1. AgBSO (space group Cc): ML-r2SCAN+U E_form -1.0 eV/atom
2. CaNi3PdB (space group P6/mmm): ML-r2SCAN predicted Eg 0.0 eV